Machine-learning estimates, not calculations

{"formula": "alpha-quartz SiO2", "case": "defect pair of a P-on-Si substitution and a Be-on-Si substitution (PSi–BeSi)", "xc": "ML-DFT-HSE06", "remark": "shallow levels aren't counted", "transition level below conduction band (+1/0) [eV]": 6.7}
{"formula": "monoclinic ZrO2", "case": "defect pair of a Te-on-O substitution and a Be-on-Zr substitution (TeO–BeZr)", "xc": "estimated DFT-HSE06", "remark": "shallow levels aren't counted", "transition level below conduction band (0/-2) [eV]": 2.58}
{"formula": "c-In2O3", "case": "defect pair of a S-on-O substitution and a N-on-O substitution (SO–NO)", "xc": "surrogate DFT-HSE06", "remark": "shallow levels aren't counted", "transition level below conduction band (+1/-1) [eV]": 0.17}
{"formula": "Cu2O", "sg": "Pn-3m, #224", "case": "defect pair of a Te-on-O substitution and a Na-on-Cu substitution (TeO–NaCu)", "xc": "ML-estimated DFT-HSE06", "remark": "shallow levels aren't counted", "transition level below conduction band (+3/+2) [eV]": 1.93}
{"formula": "cubic BAs", "sg": "F-43m", "case": "vacancy of As next to interstitial Cu", "xc": "ML-estimated DFT-HSE06", "remark": "shallow levels aren't counted", "transition level below conduction band (+2/+1) [eV]": 1.77}
{"formula": "β-Si3N4", "case": "defect pair of the vanadium interstitial and a Br-on-N substitution", "xc": "ML-estimated DFT-HSE06", "remark": "shallow levels aren't counted", "transition level below conduction band (0/-1) [eV]": 1.14}
{"formula": "4H-SiC", "case": "defect pair of the F interstitial and an Au-on-Si substitution (F_i–Au_Si)", "xc": "ML-DFT-HSE06", "remark": "shallow levels aren't counted", "transition level below conduction band (0/-1) [eV]": 1.76}
{"formula": "rutile GeO2", "case": "defect pair of the K interstitial and a Sc-on-Ge substitution (K_i–Sc_Ge)", "xc": "ML-estimated DFT-HSE06", "remark": "shallow levels aren't counted", "transition level below conduction band (+1/0) [eV]": 3.49}
{"formula": "AlN", "case": "defect pair of the N self-interstitial and the Fe interstitial (N_i–Fe_i)", "xc": "ML-DFT-HSE06", "remark": "shallow levels aren't counted", "transition level below conduction band (+3/+2) [eV]": 5.11}
{"formula": "wurtzite GaN", "sg": "P63mc", "case": "Mn on Ga's site next to Nb on Ga's site", "xc": "estimated DFT-HSE06", "remark": "shallow levels aren't counted", "transition level below conduction band (+2/+1) [eV]": 2.49}
{"formula": "cubic Sc2O3", "sg": "Ia-3", "case": "Hf on Sc's site next to interstitial F", "xc": "ML-predicted DFT-HSE06", "remark": "shallow levels aren't counted", "transition level below conduction band (+2/+1) [eV]": 5.45}
{"formula": "HfZrO4", "sg": "Pc", "case": "Zn on Zr's site next to a vacancy of Hf, an ordered alloy", "xc": "ML-DFT-HSE06", "remark": "shallow levels aren't counted", "transition level below conduction band (+1/0) [eV]": 4.99}